Estimates for ideal, clean interfaces

InP (100) on top of Ba₃In₂O₆ (001) by ML-r2SCAN+rVV10 → interfacial work of separation 0.95 J m-2
TiSi₂ (001) [Fddd] on top of ZrSi₂ (021) by ML-r2SCAN+rVV10 → interfacial work of separation 2.58 J m-2
YZn (100) on top of Sn (110) by ML-r2SCAN+rVV10 → interfacial work of separation 2.48 J m-2
TiAl₃ (001) on top of HfSiO₄ (101) by ML-r2SCAN+rVV10 (remark: this method failed a lab check: work of separation) → interfacial work of separation 1.59 J m-2
InBi (001) on top of V (110) by ML-r2SCAN+rVV10 → interfacial work of separation 1.96 J m-2
ScPO₄ (110) on top of ZnSe₂ (100) by ML-r2SCAN+rVV10 → interfacial work of separation 0.26 J m-2
Fm-3m Na2Te(110) on R-3m RbYS2(10-14) by ML-r2SCAN+rVV10 → interfacial work of separation 0.34 J m-2
Be (0001)/VSi₂ (11−21) by ML-r2SCAN+rVV10 (remark: this method has passed no lab check, and failed one on pairs that react) → interfacial work of separation 2.77 J m-2
Fm-3m ThGe(100) on C2/m CuAl(11-2) by ML-r2SCAN+rVV10 → interfacial work of separation 2.02 J m-2
P63/mmc Er(0001) on P3121 IrGe4(0001) by ML-r2SCAN+rVV10 → interfacial work of separation 3.65 J m-2
I4/mcm Ta2Ni(101) on P63/mmc V2AlC(0001) by ML-r2SCAN+rVV10 → interfacial work of separation 5.13 J m-2
Pd₂B (010) on top of YPd₃ (111) by ML-r2SCAN+rVV10 → interfacial work of separation 2.79 J m-2
GaP (100) on top of Cs₂HgO₂ (001) by ML-r2SCAN+rVV10 → interfacial work of separation 0.38 J m-2
Sc₅Ge₃ (0001) on top of trigonal La₂O₃ (01-11) by ML-r2SCAN+rVV10 (remark: this method failed a lab check: work of separation) → interfacial work of separation 1.47 J m-2
FeNi (100) on top of BaB₂O₄ (11-20) by ML-r2SCAN+rVV10 (remark: this method failed a lab check: work of separation) → interfacial work of separation 0.76 J m-2
α-W (100) on top of SiS₂ (010) by ML-r2SCAN+rVV10 (remark: this method failed a lab check: work of separation) → interfacial work of separation 2.31 J m-2
P63/mmc Zr2InN(0001) on Pmmn Cu3Sn(100) by ML-r2SCAN+rVV10 → interfacial work of separation 3.39 J m-2
LaGaO₃ (100) on top of YScO₃ (100) by ML-r2SCAN+rVV10 → interfacial work of separation 3.14 J m-2
P63/mmc Ti2AlC(0001) on Fd-3m Si(111) by ML-r2SCAN+rVV10 (remark: this method failed a lab check: work of separation) → interfacial work of separation 4.04 J m-2
Mo₃Si (100) on top of InGaSb₂ (100) [zincblende (110)] by ML-r2SCAN+rVV10 (remark: this method failed a lab check: work of separation) → interfacial work of separation 2.5 J m-2
NaCl (110) on top of Ca₃AsN (100) by ML-r2SCAN+rVV10 → interfacial work of separation 0.56 J m-2
La (111)/Al-terminated AlB₂ (0001) by ML-r2SCAN+rVV10 (remark: this method has passed no lab check, and failed one on pairs that react) → interfacial work of separation 2.43 J m-2
P-3m1 Ta2C(0001) on P-3m1 CaMg2N2(0001) by ML-r2SCAN+rVV10 (remark: this method failed a lab check: work of separation) → interfacial work of separation 1.32 J m-2
TiSi₂ (010) [Cmcm] on top of GeSe (001) by ML-r2SCAN+rVV10 (remark: this method failed a lab check: work of separation) → interfacial work of separation 1.65 J m-2